ML estimates for real and hypothetical materials:

| compound | functional | remark | W$_{sep}$ (unrelaxed) [J m-2] |
|---|---|---|---|
| largely disordered PdTi in contact with a-HfSiO$_4$ | ML-r²SCAN | a learned potential made the glass | 2.7 |
| crystalline Mo3WN4 on amorphous Al2O3 | ML-r²SCAN | a learned potential made the glass | 1.7 |
| MnZr in contact with a-Al$_2$O$_3$ | ML-r²SCAN | a learned potential made the glass | 3.1 |
| Ta$_3$Re in contact with a-ZrO$_2$, with 2 interfacial O atoms per nm² | ML-r²SCAN | a learned potential made the glass | 3.8 |
| Fe3Mo on amorphous Al2O3 | ML-r²SCAN | a learned potential made the glass | 2.1 |
| LaTa in contact with a-Al$_2$O$_3$, with 4.5 interfacial O atoms per nm² | ML-r²SCAN | a learned potential made the glass | 2.7 |
| Zn$_3$Ta in contact with a-Al$_2$O$_3$, with 7 interfacial O atoms per nm² | ML-r²SCAN | a learned potential made the glass | 2.5 |
| crystalline Mo$_3$NbN$_4$ in contact with a-ZrO$_2$ | ML-r²SCAN | a learned potential made the glass | 2.3 |
| crystalline MoHfC2 on amorphous Al2O3 with 4.5 O/nm² between them | ML-r²SCAN | a learned potential made the glass | 2.6 |
| crystalline HfRuC$_2$ in contact with a-Al$_2$O$_3$, with 2 interfacial O atoms per nm² | ML-r²SCAN | a learned potential made the glass | 2.9 |
| crystalline Nb$_3$YC$_4$ in contact with a-HfO$_2$ | ML-r²SCAN | a learned potential made the glass | 2.1 |
| crystalline W3Zn on amorphous ZrO2 | ML-r²SCAN | a learned potential made the glass | 3.0 |
| CuIr in contact with a-SiO$_2$ | ML-r²SCAN | a learned potential made the glass | 0.5 |
| V$_3$Tl in contact with a-ZrO$_2$ | ML-r²SCAN | a learned potential made the glass | 1.5 |
| AuCo in contact with a-HfSiO$_4$ | ML-r²SCAN | a learned potential made the glass | 0.3 |
| GaZr in contact with a-HfSiO$_4$, with 4.5 interfacial O atoms per nm² | ML-r²SCAN | a learned potential made the glass | 2.1 |
| CrSi in contact with a-ZrO$_2$ | ML-r²SCAN | a learned potential made the glass | 1.6 |
| Nb$_3$Ru in contact with a-SiO$_2$ | ML-r²SCAN | a learned potential made the glass | 2.1 |
| Pd$_3$Tc in contact with a-HfSiO$_4$ | ML-r²SCAN | a learned potential made the glass | 0.7 |
| crystalline Ir$_3$Cu in contact with a-ZrO$_2$, with 7 interfacial O atoms per nm² | ML-r²SCAN | a learned potential made the glass | 1.8 |
| crystalline Nb$_3$Al in contact with a-HfO$_2$ | ML-r²SCAN | a learned potential made the glass | 2.8 |
| V$_3$Os in contact with a-Al$_2$O$_3$, with 2 interfacial O atoms per nm² | ML-r²SCAN | a learned potential made the glass | 2.6 |
| crystalline Sc$_3$TiN$_4$ in contact with a-ZrO$_2$ | ML-r²SCAN | a learned potential made the glass | 2.1 |
| Au$_3$Cd in contact with a-HfO$_2$ | ML-r²SCAN | a learned potential made the glass | 0.8 |